Ba$_4$Bi$_2$Te (No. 122)
functional: ML-r2SCAN
static dielectric constant: 19

neodymium oxyfluoride (No. 129)
functional: ML-r2SCAN
static dielectric constant: 13

La$_2$O$_7$Sr$_2$Te (No. 2)
functional: ML-HSE06
static dielectric constant: 21

Li2TlCrF8 (Cmmm)
functional: ML-r²SCAN+U and HSE06
static dielectric constant: 8

KZn(NO2)3 (R3)
functional: ML-r2SCAN
static dielectric constant: 6.4

Sr5CuO3(O2)3 (P2/m)
functional: ML-PBEsol+U
static dielectric constant: 18

Ba$_2$F$_{16}$Sb$_2$Zn (No. 11)
functional: ML-PBE0
static dielectric constant: 8

NaCdAsO4 (Pnma)
functional: ML-r²SCANh
static dielectric constant: 7

Cl$_6$Cu$_2$Ga$_2$S$_2$Se$_3$ (No. 2)
functional: ML-HSEsol
static dielectric constant: 5.6

Tm2Te2Se2SO14 (P1)
functional: ML-r²SCANh
static dielectric constant: 9

potassium lutetium sulfide (No. 166)
functional: ML-r2SCAN
static dielectric constant: 11

Lu$_5$Nd$_3$O$_{12}$ (No. 24)
functional: ML-r2SCAN
static dielectric constant: 14

MgZnSnO4 (P4322)
functional: ML-r²SCAN and HSE06
static dielectric constant: 9

Mg$_3$Ni$_5$O$_8$ (No. 166)
functional: ML-r²SCAN+U and HSE06
static dielectric constant: 11

C$_{16}$H$_{12}$Cl$_2$NiN$_8$ (No. 2)
functional: ML-r²SCAN+rVV10 and HSE06
static dielectric constant: 3.9

Ra4Al2O7 (P21/c)
functional: ML-HSE06
static dielectric constant: 21